Estimates, from a fitted model

Columns: ML-estimated Debye temperature Θ_D [K]; ML-estimated formation enthalpy [eV/atom]; ML-estimated compression modulus [GPa]; ML-estimated thermal conductivity [W/(cm K)]; ML-estimated shear modulus [GPa]
RbOsSe3 = 150 -0.59 25.6 0.0157 12.3
Lu0.6B2Os3F0.4 = 390 -0.44 310 0.151 134
Fe0.62Ni0.38 = 370 -0.03 129 0.69 53
YCu4Pb2O8 = 320 -1.4 117 0.0178 43.0
TiFeP = 540 -1.0 182 0.097 114
Pd5PrP = 280 -0.79 138 0.270 52
Ta2V2.8Si1.2 = 390 -0.39 202 0.143 98
Ba3Sb14 = 160 -0.46 25.4 0.0203 14.0